Predictions of a model fitted to DFT for materials that may not exist (not simulated directly)

- scandium monosilicide(100) slab (space group P2_1/m): ML-r2SCAN γ_surf 1.38 J/m2
- SnPtMgCa (space group P-62m): ML-r2SCAN bare plasma frequency ωpl 4.10 eV
- BiBa3N (space group R-3m), Ba monovacancy: ML-r²SCAN with HSE06 band edges (remark: further charges may be stable) (0/-) level relative to the valence band maximum 0.04 eV
- Mo–Si–P glass (57 at.% Mo, 16 at.% Si and 27 at.% P): ML-r2SCAN (remark: a learned potential made the glass) mass per unit volume 7.63 g/cc
- TcMo2VU8 (space group Imm2): ML-r²SCAN+rVV10 compression modulus 192 GPa
- InAs0.875Sb0.125/AlAs0.25Sb0.75 on Zn0.0625Cd0.9375Se(110): ML-HSE06 + spin-orbit coupling (remark: this method failed a lab check) conduction band step from InAs0.875Sb0.125 to AlAs0.25Sb0.75 1.25 eV
- Ga3Y on amorphous HfO2 with 4.5 O/nm² between them: ML-r2SCAN (remark: a learned potential made the glass) unrelaxed work of adhesion 3.15 J/m2
- film of tetragonal AgIn5Se8(001) on monoclinic Sb2AsS2(20-1): ML-r²SCAN+rVV10 (remark: this method failed a lab check) work of separation 0.38 J/m2
- BiS2Cl4(01-1) slab (space group P-1), from the bulk band edges: ML-HSE06 valence band maximum below the vacuum level 7.52 eV
- Au3Rh3Tl2U4O22 (space group P-31c): ML-HSE06 predicted electronic band gap 1.68 eV
- interface of SrSn0.5Ti0.5O3 with PbTiO3 on KNb0.75Sb0.25O3(001): an ML model of a dielectric-dependent hybrid + spin-orbit coupling (remark: this method failed a lab check) conduction band step from SrSn0.5Ti0.5O3 to PbTiO3 -1.36 eV
- Sc-La-Ti-O-N glass (cation ratio Sc:La:Ti = 48:48:4, N/(N+O) = 0.38): ML-HSE06 (remark: a learned potential made the glass) predicted E_gap (incl. tail states) 3.29 eV
- SnInAlOx glass (Sn:In:Al = 74:20:6): ML-r²SCAN+rVV10 (remark: a learned potential made the glass) elastic modulus (E) 127 GPa
- amorphous Si86Zr8B6 oxide: ML-r²SCAN+rVV10 (remark: a learned potential made the glass) energy of formation -2.99 eV/atom
- Au8Cu3GePt12 (space group P-1): ML-r2SCAN modulus of rigidity 40.6 GPa
- MgSrSiO4 (space group Pnma): ML-r2SCAN heat of formation -3.15 eV/atom
- In8Ni2BaO15 (space group Cmc2_1), native O interstitial: ML-HSE06 (remark: further charges may be stable) (0/-) level relative to the valence band maximum 1.80 eV
- monoclinic NbAs2(10-1)/orthorhombic MgSiN2(100): ML-r²SCAN+rVV10 with HSE06 band edges (remark: this method failed a lab check) electron barrier height 3.28 eV
- Ta2MnS6 in bilayer form: ML-r²SCAN+rVV10 (remark: this method failed a lab check) work of separation 0.332 J/m2
- aluminium antimonide (space group F-43m), Si substituting for Al, in the growth that favours it most: ML-r²SCAN+rVV10 with HSE06 band edges (remark: further charges may be stable) ΔHf (EF = E_VBM + Eg/2) 0.87 eV
- InDy2Te(20-23) slab (space group P6_3/mmc): ML-RPBE RPBE adsorption energy of OH -1.85 eV
- zinc orthosilicate (space group I-42d), Li substituting for Zn: ML-r²SCAN with HSE06 band edges (remark: further charges may be stable) (0/-) level relative to the valence band maximum 1.40 eV
- SrAlIO6 (space group P-31c), (0001) surface: ML-r2SCAN γ_surf 1.04 J/m2
- RuBaSiO5(010) slab (space group C2/c): ML-RPBE H adsorption energy (RPBE) -0.77 eV
- amorphous K53Cr47 oxide: ML-r²SCAN+rVV10 (remark: a learned potential made the glass) energy of formation -2.21 eV/atom
- strontium titanium oxide (space group Pnma), neutral O monovacancy, O-rich: ML-r2SCAN E_form 5.34 eV
- BiAgLa2S5(100) slab (space group Pnma): ML-r²SCAN+rVV10 valence band maximum below the vacuum level 5.52 eV
- NiTlO2 (space group Pna2_1), Ti substituting for Ni: ML-HSE06 (remark: further charges may be stable) (+/0) level relative to the valence band maximum 1.33 eV
- RbNaReH9 (space group Pnma): ML-r2SCAN average electron effective mass 2.71 m_0
- film of tetragonal MgF2(100) on cubic ScNiBi(110): ML-r²SCAN+rVV10 (remark: this method failed a lab check) work of separation 0.76 J/m2
- Al7CuSr2 (space group P4mm): ML-r2SCAN modulus of rigidity 42.7 GPa
- crystalline HfCuN2 on amorphous HfO2 with 2 O/nm² between them: ML-r2SCAN (remark: a learned potential made the glass; this method failed a lab check) effective work function 4.32 eV